Machine-learning estimates, not calculations

[surrogate r2SCAN+rVV10] cubic Cu(100)/orthorhombic BiGaO3(100) (remark: this method failed a lab check: work of separation): work of separation = 1.3 J/m^2
[surrogate r2SCAN+rVV10] tetragonal TaRu(101)/tetragonal In(001): work of separation = 2.4 J/m^2
[surrogate r2SCAN+rVV10] tetragonal SrMoO4(001)/cubic K3OI(100): work of separation = 1 J/m^2
[surrogate r2SCAN+rVV10] orthorhombic Pd7Se4(010)/monoclinic NbSb2(10-1): work of separation = 1.6 J/m^2
[surrogate r2SCAN+rVV10] cubic PrPt2(100)/cubic ZrOS(100) (remark: this method failed a lab check: work of separation): work of separation = 3.1 J/m^2
[surrogate r2SCAN+rVV10] P-31c Ti6O(0001) on P6/mmm LaCu2(0001): work of separation = 3.6 J/m^2
[surrogate r2SCAN+rVV10] monoclinic Ba3P14(010)/cubic NaF(100): work of separation = 0.2 J/m^2
[surrogate r2SCAN+rVV10] monoclinic TaSb2(20-1)/rhombohedral NaYS2(10-14) (remark: this method failed a lab check: work of separation): work of separation = 0.4 J/m^2
[surrogate r2SCAN+rVV10] cubic TmAu(100)/trigonal Ti2O(01-11): work of separation = 2.8 J/m^2
[surrogate r2SCAN+rVV10] hexagonal Zr(10-10)/cubic Mo3Si(110): work of separation = 4.6 J/m^2
[surrogate r2SCAN+rVV10] cubic TiRe(100)/orthorhombic YGe(111): work of separation = 3.4 J/m^2
[surrogate r2SCAN+rVV10] hexagonal Ti(0001)/hexagonal WN(0001): work of separation = 7.6 J/m^2
[surrogate r2SCAN+rVV10] C2/m CuAl(11-2) on P6222 CrSi2(10-10) (remark: this method failed a lab check: work of separation): work of separation = 3.4 J/m^2
[surrogate r2SCAN+rVV10] C2/m Y2Si2O7(110) on R-3m RbTmS2(0001): work of separation = 0.2 J/m^2
[surrogate r2SCAN+rVV10] cubic Cr(110)/cubic ScPt3(110): work of separation = 5.3 J/m^2
[surrogate r2SCAN+rVV10] rhombohedral B6O(01-12)/orthorhombic Zn2PN3(100): work of separation = 3.1 J/m^2